Machine-learning estimates, not calculations

With ML-predicted r2SCAN+rVV10, we obtain for Rh(111)/C49-structured TiSi$_{2}$(010) (remark: this method has passed no lab check, and failed one on pairs that react) a W$_{sep}$ of 4.88 J/m^2.
Calculations on Ta$_{2}$Ni(110)/V$_{2}$AlC(0001) with ML-predicted r2SCAN+rVV10 yield a W$_{sep}$ of 5.68 J/m^2.